Estimated by a model fitted to DFT

* cubic Nb3Sn(111) with a hexagonal WN(0001) overlayer: surrogate r2SCAN+rVV10 work of separation 5.26 J/m²